A fitted model's guesses for real and hypothetical materials (not calculations):

Task: estimate the ML-HSE result for substitutional N on the Sb site in half-Heusler PtSbTm (remark: further charges may be stable; 4f levels left out).
Answer: (0/+) level relative to the valence band maximum 0.01 eV

Q: What does ML-r²SCAN give for cubic Cs2F12LaRb3Sc (space group F-43m)?
A: The heat of formation is -3.38 eV/atom.

Task: estimate the ML-r2SCAN on a learned potential's paths result for interstitial Fe diffusion in tetragonal Fe2MgMo (space group I4mm) (path: the easiest).
Answer: migration barrier Em 0.44 eV

Task: estimate the ML-r2SCAN with HSE06 band edges result for substitutional B on the C site in trigonal C2CaMgO8Sr2 (space group P-3m1) (growth conditions most conducive to defect formation) (remark: further charges may be stable).
Answer: formation energy (EF = Eg/2) -0.31 eV